Within ML-DFT-r2SCAN, the (10-14) surface of CaTiO₃ (calcium titanium oxide) (R-3) (from the bulk band edges) is found to have an ionization potential of 6.80 eV.

Within ML-r²SCAN+rVV10, amorphous SiC:H (28 at.% Si, 62 at.% C and 10 at.% H, mass density 2.191 g cm⁻³) (remark: a learned potential made the glass) is found to have a Young's modulus of 161 GPa.

a Nb₃Sn/Si (111) Schottky junction was studied in ML-DFT-r2SCAN, where its interface energy equals 0.12 J/m².

Within ML-DFT-HSE06, BTaO₄ (P3₁21) is found to have an electronic permittivity of 3.00.

The (001) surface of Fe4HfGa2 (P-1) was studied in ML-DFT-r2SCAN, where its adsorption energy of O by r2SCAN equals -1.15 eV.

Within ML-DFT-r2SCAN, Zr2TiSnO8 (P2) is found to have a static dielectric constant of 27.8.

Ge₃Sb₂O₉ (P6₃/m) was studied in ML-DFT-r2SCAN, where its shear modulus equals 26.5 GPa.

amorphous InGeSe (atomic ratio In:Ge:Se = 8:19:73) was studied in ML-DFT-r2SCAN (remark: a learned potential made the glass), where its static dielectric constant equals 9.9.

amorphous Zr₂₇.₃Ta₅.₂O₆₇.₅ was studied in ML-r²SCAN+rVV10 (remark: a learned potential made the glass), where its formation energy equals -3.56 eV/atom.

Within ML-HSE06+SOC, the interface of In₀.₃₇₅Ga₀.₆₂₅P with Si₀.₈₁₂₅Ge₀.₁₈₇₅, (001) orientation, at the in-plane lattice constant of Si (remark: this method failed a lab check) is found to have an electron barrier from the first layer into the second of -0.34 eV.

Within ML-DFT-r2SCAN, Sr₂CsO₄ (Amm2) is found to have a shear modulus of 22.5 GPa.

ML WSSe (S side down) on a ZrC (100) electrode was studied in ML-r²SCAN+rVV10 with HSE06 band edges (remark: this method failed a lab check), where its electron barrier equals 0.20 eV.

Al (111) on a ZrO₂ (110) (polar orthorhombic hafnia structure) substrate was studied in ML-r²SCAN+rVV10 with HSE06 band edges, where its electron barrier equals 1.32 eV.

Sr₉La₄Y₂N₁₂ (R3) was studied in ML-DFT-r2SCAN, where its electron effective mass equals 0.44 m_e.

Within ML-r²SCAN+rVV10 with HSE06 band edges, Sn(100) on CaF2(110) (fluorite structure) is found to have an electron barrier of 4.35 eV.

The (11-1) surface of TaNb₇Al₈Sn₈O₄₈ (C2/c) was studied in ML-DFT-r2SCAN, where its ionization potential equals 7.33 eV.